crystal & symmetry & case & functional & remark & result \\
\hline
YCo4Si2 & Pnnm & Co and Si on each other's sites, charge: 0 & ML-r²SCAN & - & antisite pair formation energy (nearby sites) 1.38 eV \\
CdV2O6 & C2/m & Mo on V's site & ML-HSE & further charges may be stable & (0/+) donor level above the valence band 2.80 eV \\
Sc7B6Ge6N & R-3m & - & ML-r2SCAN, quasi-harmonic to first order & - & α_V/3 at 300 K (r2SCAN) 9.6 ×10⁻⁶ K⁻¹ \\
CdBe2Te3 & Cc & - & ML-r2SCAN+rVV10 & - & α_V/3 at 300 K 8.2 ×10⁻⁶ K⁻¹ \\
Ag2Al2Te3S & C2 & - & ML-r2SCAN+rVV10 & without LO-TO splitting & maximum zone-center phonon frequency (no LO-TO splitting) 402 cm⁻¹ \\
Th2Cu2O5Te2 & I4/mmm & - & ML-HSE & - & estimated band gap 0.00 eV \\
Sr2VO3N & Cmcm & - & ML-r²SCAN & - & G 70 GPa \\
Mg2RuSi2 & C2/m & - & ML-r2SCAN+rVV10 & - & formation enthalpy -0.35 eV per atom \\
K6Na10Co9Cu3F42 & P4/mmm & - & ML-r2SCAN+U & - & estimated band gap 0.07 eV \\
Na2K3FeO4 & P-1 & at 300 K & ML-r2SCAN+U & - & lattice contribution to thermal conductivity in the isotopically pure limit 1.41 W m-1 K-1 \\
junction between CaTiO3 and PbTi0.75Sn0.25O3, pseudomorphic on SrHf0.5Ge0.5O3(001) & - & - & an ML model of a dielectric-dependent hybrid+SOC & this method failed a lab check & conduction band discontinuity ΔE_c (positive if higher in PbSn0.25Ti0.75O3) -0.31 eV \\
ZnCu2O3 & Cmmm & - & ML-r2SCAN+U+rVV10 & - & estimated band gap 1.31 eV \\
MgCo8 & I4/mmm & - & ML-r²SCAN & - & estimated band gap 0.00 eV \\
MnAs2Se4 & I-4 & at 300 K & ML-r²SCAN & - & lattice contribution to thermal conductivity in the isotopically pure limit 1.51 W m-1 K-1 \\
Cu2ZnB2O6 & P21/c & (100) surface & ML-r²SCAN & - & surface energy σ 0.54 J/m^2 \\
Sr3Ca3Si2Sn2O14 & I-4 & (102) facet, from the bulk band edges & ML-r²SCAN & - & ionization potential 5.82 eV \\